Estimates for ideal, clean interfaces

- P-6m2 WC(10-10) on R-3m CuAlO2(11-20): estimated r²SCAN+rVV10 (remark: this method failed a lab check: work of separation) work of separation 1.36 J/m²